Properties predicted by machine learning for possibly hypothetical materials:

MgGeSiO₅ in Pnnm
functional: ML-r2SCAN+rVV10
volume: 11.0 Å^3/atom

Ta₂Mg₄O₉ in P3̄c1
functional: ML-r²SCAN
volume: 10.8 Å^3/atom

ScMgCo4Ag2 in P4/mmm
functional: ML-r²SCAN
volume: 14.6 Å^3/atom

NaNO₃ in P31c
functional: ML-r2SCAN+rVV10
volume: 12.4 Å^3/atom

In₂Tb₂S in R3̄m
functional: ML-r²SCAN
volume: 25.7 Å^3/atom

Re₆Nb₁₆BaAs₄ in P4/mmm
functional: ML-r2SCAN+rVV10
volume: 18.2 Å^3/atom

LiPt₂Pd₂ in P3̄m1
functional: ML-r²SCAN
volume: 14.4 Å^3/atom

NaPTiO₅ in P1̄
functional: ML-r2SCAN+rVV10
volume: 11.2 Å^3/atom

TiNiB4 in Immm
functional: ML-r²SCAN
volume: 8.01 Å^3/atom

Y₄Si₂Sb₂PdAu in P6₃/mmc
functional: ML-r²SCAN
volume: 23.4 Å^3/atom

MgLi₂Si in P4̄3m
functional: ML-r2SCAN+rVV10
volume: 15.8 Å^3/atom

Ag₂Li₅K₅Se₃S₃ in C2/c
functional: ML-r2SCAN+rVV10
volume: 22.4 Å^3/atom

SnOs₄Sb in Pnma
functional: ML-r²SCAN
volume: 17.8 Å^3/atom

AlZn₁₄Cd in P6̄m2
functional: ML-r2SCAN+rVV10
volume: 14.9 Å^3/atom

Zn₃Co₄ in I4/mmm
functional: ML-r²SCAN
volume: 11.9 Å^3/atom

FeZr₃Se₇ICl₆ in Cm
functional: ML-r2SCAN+rVV10
volume: 27.0 Å^3/atom

Ir₂MnErB₄ in P6̄m2
functional: ML-r²SCAN
volume: 11.3 Å^3/atom

NaPu3Br8 in R-3m
functional: ML-r2SCAN+rVV10
volume: 32.8 Å^3/atom

Zr₅Ge₂ in C2/c
functional: ML-r²SCAN
volume: 21.1 Å^3/atom

ScPdY₆ in I4/mmm
functional: ML-r²SCAN
volume: 29.5 Å^3/atom

MgSc9Bi2Sb4 in P2/m
functional: ML-r2SCAN+rVV10
volume: 24.4 Å^3/atom

BiP₃O₉ in P2₁/m
functional: ML-r2SCAN+rVV10
volume: 13.1 Å^3/atom

RhBi₃Sr₂Te₉ in P31m
functional: ML-r2SCAN+rVV10
volume: 33.3 Å^3/atom

AlFe₂NiTe₂ in P6₃/mmc
functional: ML-r²SCAN
volume: 20.4 Å^3/atom

ZnCr₃N in P2₁/m
functional: ML-r²SCAN
volume: 12.0 Å^3/atom

HfMg10Sc5Ti2N18 in Pmn21
functional: ML-r²SCAN
volume: 11.2 Å^3/atom

CdGe₂As₂ in F222
functional: ML-r2SCAN+rVV10
volume: 24.2 Å^3/atom

Y₄TeSe₃F₄ in P6₃/m
functional: ML-r2SCAN+rVV10
volume: 19.5 Å^3/atom

ordered Cd₀.₅Zn₀.₅S in I4̄2d
functional: ML-r2SCAN+rVV10
volume: 22.0 Å^3/atom

YZr2Sc3CO12 in P-1
functional: ML-r2SCAN+rVV10
volume: 11.5 Å^3/atom

In₂NiSr₂ in Amm2
functional: ML-r²SCAN
volume: 28.6 Å^3/atom

ThAuLa in P63/mmc
functional: ML-r²SCAN
volume: 29.2 Å^3/atom